Surrogate-model predictions

compound & theory & remark & result \\
\hline
film of Be(0001) on B-terminated YB$_2$(0001) & ML-estimated r2SCAN+rVV10 & this method has passed no lab check, and failed one on pairs that react & ideal work of separation (W$_{sep}$) 4.3 J/m2 \\
film of V(110) on ZnAl$_2$O$_4$(001) & ML-estimated r2SCAN+rVV10 & this method failed a lab check: a work of adhesion's change between two substrates & ideal work of separation (W$_{sep}$) 1.8 J/m2 \\
Sn(110) on a SmRh(111) substrate & ML-estimated r2SCAN+rVV10 & - & separation work 2.8 J/m2 \\
P63/mmc Cd(10-11) on Cmc21 Sr2Nb2O7(010) & ML-estimated r2SCAN+rVV10 & this method failed a lab check: work of separation & separation work 0.5 J/m2 \\
CdGeAs$_2$(100) on a TlF(100) substrate & ML-estimated r2SCAN+rVV10 & - & separation work 0.3 J/m2 \\
Ni$_3$P(101) on a Bi$_4$Se$_3$(0001) substrate & ML-estimated r2SCAN+rVV10 & - & separation work 1.2 J/m2 \\
Im-3m Ta(100) on Cmcm CaTi2O4(001) & ML-estimated r2SCAN+rVV10 & - & separation work 2.5 J/m2 \\
monoclinic HfO$_2$(10$\bar{1}$) on a SrZn$_2$As$_2$(10$\bar{1}$1) substrate & ML-estimated r2SCAN+rVV10 & - & separation work 1 J/m2 \\
Fm-3m Pd(100) on P-43m Cu3TaSe4(110) & ML-estimated r2SCAN+rVV10 & this method failed a lab check: work of separation & separation work 1.6 J/m2 \\
Mo$_3$Si(110) on a Nb$_3$Al$_2$C(110) substrate & ML-estimated r2SCAN+rVV10 & - & separation work 5 J/m2 \\
LaSeF(10$\bar{1}$2) on a BeO(10$\bar{1}$0) substrate & ML-estimated r2SCAN+rVV10 & - & separation work 1.2 J/m2 \\
P63/mcm Y5Si3(10-10) on Fm-3m Au(100) & ML-estimated r2SCAN+rVV10 & - & separation work 3.3 J/m2 \\
I4/mmm Ba2ZrS4(001) on R-3m MgCN2(01-12) & ML-estimated r2SCAN+rVV10 & - & separation work 0.7 J/m2 \\
Ti$_2$O(0001) on a bcc W(111) substrate & ML-estimated r2SCAN+rVV10 & - & separation work 5.6 J/m2 \\
TiSi$_2$(010) [Cmcm] on a Ti$_2$N(111) substrate & ML-estimated r2SCAN+rVV10 & - & separation work 3.9 J/m2 \\
Fm-3m LaS(100) on Fm-3m TaN(100) & ML-estimated r2SCAN+rVV10 & - & separation work 1.1 J/m2 \\